According to ML-r²SCAN and r²SCAN+rVV10, CsSrAsS4 (space group P21/m) has a high-frequency relative permittivity of 4.01.

According to ML-r²SCAN with HSE06 band edges, Ti on Al's site in AgAl3As2Se2 (space group P21) (remark: further charges may be stable) has a (+/0) thermodynamic transition level above the valence band edge of 0.85 eV.